At the ML model of a dielectric-dependent hybrid + SOC level, the AgTaO$_{3}$/SrHfO$_{3}$ heterojunction (substrate: Ba$_{0.5}$Pb$_{0.5}$ZrO$_{3}$(001)) (remark: this method failed a lab check) shows a hole barrier from the first layer into the second of 1.00 eV.

According to an ML model of a dielectric-dependent hybrid + SOC, the β-AlIn$_{x}$Ga$_{1-x}$O$_{3}$ (x = 0.25)/β-Al$_{1.5}$In$_{0.25}$Ga$_{0.25}$O$_{3}$ heterojunction (substrate: β-Al$_{0.25}$Ga$_{1.75}$O$_{3}$(010)) (remark: this method failed a lab check) has a hole barrier from the first layer into the second of 0.12 eV.

According to an ML model of a dielectric-dependent hybrid + SOC, the SrZr$_{x}$Sn$_{1-x}$O$_{3}$ (x = 0.75)/KTaO$_{3}$ heterojunction (substrate: LaScO$_{3}$(001)) (remark: this method failed a lab check) has a hole barrier from the first layer into the second of -0.49 eV.

At the ML model of a dielectric-dependent hybrid + SOC level, the β-Ga$_{2}$O$_{3}$/β-AlIn$_{x}$Ga$_{1-x}$O$_{3}$ (x = 0.25) heterojunction (substrate: β-Al$_{0.5}$Ga$_{1.5}$O$_{3}$(010)) (remark: this method failed a lab check) shows a hole barrier from the first layer into the second of 0.06 eV.

At the ML model of a dielectric-dependent hybrid + SOC level, the La$_{x}$Bi$_{1-x}$ScO$_{3}$ (x = 0.5)/PbTiO$_{3}$ heterojunction (substrate: SrSn$_{0.75}$Ti$_{0.25}$O$_{3}$(001)) (remark: this method failed a lab check) shows a hole barrier from the first layer into the second of -0.26 eV.

At the ML model of a dielectric-dependent hybrid + SOC level, the PbHfO$_{3}$/PbHf$_{x}$Ti$_{1-x}$O$_{3}$ (x = 0.25) heterojunction (substrate: CaSnO$_{3}$(001)) (remark: this method failed a lab check) shows a hole barrier from the first layer into the second of -0.15 eV.

According to an ML model of a dielectric-dependent hybrid + SOC, the β-Al$_{0.5}$In$_{0.25}$Ga$_{1.25}$O$_{3}$/β-Al$_{1.5}$In$_{0.25}$Ga$_{0.25}$O$_{3}$ heterojunction (substrate: β-Al$_{0.25}$In$_{0.25}$Ga$_{1.5}$O$_{3}$(010)) (remark: this method failed a lab check) has a hole barrier from the first layer into the second of 0.29 eV.

According to an ML model of a dielectric-dependent hybrid + SOC, β-AlIn0.25Ga0.75O3/β-Al1.25In0.25Ga0.5O3 on β-In0.25Ga1.75O3(010) (remark: this method failed a lab check) has a hole barrier from the first layer into the second of 0.06 eV.

According to an ML model of a dielectric-dependent hybrid + SOC, the β-Ga$_{2}$O$_{3}$/β-AlGaO$_{3}$ heterojunction (substrate: β-Al$_{1.5}$In$_{0.5}$O$_{3}$(001)) (remark: this method failed a lab check) has a hole barrier from the first layer into the second of 0.10 eV.

At the ML model of a dielectric-dependent hybrid + SOC level, the β-(Al$_{x}$Ga$_{1-x}$)$_{2}$O$_{3}$ (x = 0.25)/β-Al$_{0.75}$In$_{0.5}$Ga$_{0.75}$O$_{3}$ heterojunction (substrate: β-Al$_{1.25}$In$_{0.5}$Ga$_{0.25}$O$_{3}$(010)) (remark: this method failed a lab check) shows a hole barrier from the first layer into the second of 0.05 eV.

According to an ML model of a dielectric-dependent hybrid + SOC, PbTiO3/SrHf0.5Ti0.5O3 on K0.5Ag0.5TaO3(001) (remark: this method failed a lab check) has a hole barrier from the first layer into the second of 1.34 eV.

According to an ML model of a dielectric-dependent hybrid + SOC, the KTa$_{x}$Nb$_{1-x}$O$_{3}$ (x = 0.5)/K$_{0.5}$Ag$_{0.5}$Nb$_{0.75}$Sb$_{0.25}$O$_{3}$ heterojunction (substrate: KTa$_{0.5}$Nb$_{0.5}$O$_{3}$(001)) (remark: this method failed a lab check) has a hole barrier from the first layer into the second of -0.13 eV.

According to an ML model of a dielectric-dependent hybrid + SOC, the Sr$_{x}$Ca$_{1-x}$TiO$_{3}$ (x = 0.5)/KTaO$_{3}$ heterojunction (substrate: SrTiO$_{3}$(001)) (remark: this method failed a lab check) has a hole barrier from the first layer into the second of 0.43 eV.

At the ML model of a dielectric-dependent hybrid + SOC level, the BiScO$_{3}$/Ba$_{x}$Sr$_{1-x}$HfO$_{3}$ (x = 0.5) heterojunction (substrate: KNb$_{0.5}$Sb$_{0.5}$O$_{3}$(001)) (remark: this method failed a lab check) shows a hole barrier from the first layer into the second of 1.23 eV.

At the ML model of a dielectric-dependent hybrid + SOC level, β-Al0.5In0.25Ga1.25O3/β-Al1.25Ga0.75O3 on β-Al1.5In0.25Ga0.25O3(001) (remark: this method failed a lab check) shows a hole barrier from the first layer into the second of 0.31 eV.

At the ML model of a dielectric-dependent hybrid + SOC level, the β-(In$_{x}$Ga$_{1-x}$)$_{2}$O$_{3}$ (x = 0.125)/β-(In$_{x}$Ga$_{1-x}$)$_{2}$O$_{3}$ (x = 0.25) heterojunction (substrate: β-Ga$_{2}$O$_{3}$(010)) (remark: this method failed a lab check) shows a hole barrier from the first layer into the second of -0.07 eV.

At the ML model of a dielectric-dependent hybrid + SOC level, KTaO3/Ba0.5Sr0.5TiO3 on SrZr0.75Ge0.25O3(001) (remark: this method failed a lab check) shows a hole barrier from the first layer into the second of -0.34 eV.

According to an ML model of a dielectric-dependent hybrid + SOC, the PbSnO$_{3}$/LaGaO$_{3}$ heterojunction (substrate: LSAT(001)) (remark: this method failed a lab check) has a hole barrier from the first layer into the second of 0.79 eV.

At the ML model of a dielectric-dependent hybrid + SOC level, the KTa$_{x}$Sb$_{1-x}$O$_{3}$ (x = 0.25)/PbTi$_{x}$Ge$_{1-x}$O$_{3}$ (x = 0.25) heterojunction (substrate: PrScO$_{3}$(001)) (remark: this method failed a lab check) shows a hole barrier from the first layer into the second of -1.27 eV.

At the ML model of a dielectric-dependent hybrid + SOC level, the Sr$_{x}$Pb$_{1-x}$HfO$_{3}$ (x = 0.5)/LaAl$_{x}$Y$_{1-x}$O$_{3}$ (x = 0.25) heterojunction (substrate: Ba$_{0.5}$Pb$_{0.5}$SnO$_{3}$(001)) (remark: this method failed a lab check) shows a hole barrier from the first layer into the second of 0.62 eV.

According to an ML model of a dielectric-dependent hybrid + SOC, PbTiO3/K0.5Na0.5SbO3 on SrTiO3(001) (remark: this method failed a lab check) has a hole barrier from the first layer into the second of 1.82 eV.

At the ML model of a dielectric-dependent hybrid + SOC level, the Ca$_{0.5}$Pb$_{0.5}$Zr$_{0.5}$Sn$_{0.5}$O$_{3}$/La$_{x}$Bi$_{1-x}$ScO$_{3}$ (x = 0.5) heterojunction (substrate: SrSn$_{0.5}$Ti$_{0.5}$O$_{3}$(001)) (remark: this method failed a lab check) shows a hole barrier from the first layer into the second of 0.05 eV.

At the ML model of a dielectric-dependent hybrid + SOC level, BaSnO3/NaSbO3 on KTa0.5Nb0.5O3(001) (remark: this method failed a lab check) shows a hole barrier from the first layer into the second of 0.04 eV.

At the ML model of a dielectric-dependent hybrid + SOC level, the β-Ga$_{2}$O$_{3}$/β-(Al$_{x}$Ga$_{1-x}$)$_{2}$O$_{3}$ (x = 0.125) heterojunction (substrate: β-Al$_{0.5}$In$_{0.5}$GaO$_{3}$(010)) (remark: this method failed a lab check) shows a hole barrier from the first layer into the second of -0.03 eV.